compound & space group & case & method & remark & result \\
\hline
a-Si0.42Zr0.25Sr0.19Ga0.14O0.799N0.628 & - & - & ML-r2SCAN & a learned potential made the glass & DC dielectric constant 13.3 \\
chalcopyrite lithium aluminum telluride & - & Mg atom occupying a Li lattice site (MgLi) & ML-HSE06 & further charges may be stable & charge-state transition level (+1/0) referenced to the VBM 2.83 eV \\
tetragonal Fe4HfN5 & I4 & - & ML-r2SCAN & - & electrical resistivity at 300 K 96 μΩ·cm \\
Sr(001) on YOF(0001) (rhombohedral oxyfluoride structure) & - & - & ML-r²SCAN+rVV10 & this method failed a lab check & interfacial work of separation 0.38 J/m2 \\